Formula & Symmetry & System & Theory & Result \\
\hline
RhBa2KH8 & P-3m1 & (101)-oriented surface & an ML model of the study of adsorption in HSE06+D4 (starting from r2SCAN's structures) & energy change on hydrogen adsorption using the HSE06 hybrid functional with Grimme's D4 dispersion 0.21 eV \\
PaGeSb & P4/nmm & (102) surface & ML-r²SCAN & DFT-r2SCAN adsorption energy of atomic nitrogen -1.53 eV \\
HgCu2GeTe3Se & P212121 & (011)-oriented surface & ML-r²SCAN & DFT-r2SCAN adsorption energy of atomic hydrogen 0.20 eV \\
Pd2CaGe & Pnma & (012)-oriented surface & ML-RPBE & DFT-RPBE adsorption energy E_ads of H -0.30 eV \\
PdNi4La2P3 & P-4m2 & (001)-oriented surface & ML-r²SCAN & DFT-r2SCAN adsorption energy of atomic sulfur -2.65 eV \\
MnLuCsS3 & Cmcm & (041)-oriented surface & ML-RPBE & DFT-RPBE adsorption energy E_ads of O 0.70 eV \\
SnZrTe3 & Pnma & (101)-oriented surface & an ML model of the study of adsorption in HSE06+D4 (starting from r2SCAN's structures) & energy change on hydrogen adsorption using the HSE06 hybrid functional with Grimme's D4 dispersion 0.75 eV \\
ZrLuGe & P4/nmm & (001)-oriented surface & an ML model of the study of adsorption in HSE06+D4 (starting from r2SCAN's structures) & energy change on hydrogen adsorption using the HSE06 hybrid functional with Grimme's D4 dispersion -0.40 eV \\
RhCrP & Pnma & (201)-oriented surface & ML-RPBE & DFT-RPBE adsorption energy E_ads of H -0.44 eV \\
FeTlB2O6 & R-3 & (10-14)-oriented surface & ML-r²SCAN & DFT-r2SCAN adsorption energy of atomic chlorine 0.65 eV \\
Pt4Y3Ge2 & C2/m & (001)-oriented surface & an ML model of the study of adsorption in HSE06+D4 (starting from r2SCAN's structures) & energy change on hydrogen adsorption using the HSE06 hybrid functional with Grimme's D4 dispersion -0.70 eV \\
ZnPd5La2 & I4mm & (001)-oriented surface & an ML model of the study of adsorption in HSE06 (starting from r2SCAN's structures) & energy of nitrogen adsorption with the Heyd–Scuseria–Ernzerhof (HSE06) functional 0.11 eV \\
AlBe3Lu2 & R-3m & (20-25)-oriented surface & ML-RPBE & DFT-RPBE adsorption energy E_ads of O -2.89 eV \\
Mn11Sn8 & Pnma & (001) surface & ML-RPBE & RPBE adsorption energy of CH3 0.50 eV \\
Pd3Ge & Pmmn & (001)-oriented surface & an ML model of the study of adsorption in HSE06+D4 (starting from r2SCAN's structures) & energy change on hydrogen adsorption using the HSE06 hybrid functional with Grimme's D4 dispersion -0.56 eV \\
Sc5C3As & Pnnm & (001) surface & ML-r²SCAN & r2SCAN Ead(OOH) 1.46 eV \\